- V2SiSe5 (P-1): ML-r2SCAN+rVV10 elastic constant C33 54 GPa
- trigonal Sc3Ca3SeS3N2 (No. 156): ML-DFT (r2SCAN) elastic constant C33 183 GPa
- tetragonal InPd4K5 (No. 123): ML-DFT (r2SCAN) elastic constant C33 40 GPa
- hexagonal In9Ni2Ca (No. 191): ML-DFT (r2SCAN) elastic constant C33 83 GPa